Estimates, from a fitted model

Example 2.3. LiCsB3H2O2 has an ML-estimated average atomic volume of 12.80 Å³ per atom.
The ML-estimated lattice parameter c shown by WCeLiO [P4/nmm, #129] is 6.83 Å.
Here, Yb0.8Al0.2 (P63/mmc, #194) has an ML-estimated electrical resistivity of 48.6 μΩ cm.
NiErO2; ML-estimated bulk modulus; 190 GPa